A fitted model's guesses for real and hypothetical materials.

Within ML-r²SCAN shifted to the HSE06 gap, Al₂La₆S₁₄Si (P3) is found to have an Abbe no. of 14. MnCr2TiO6 (R3) was studied in ML-r²SCAN+U shifted to the HSE06 gap, where its Abbe no. equals 13.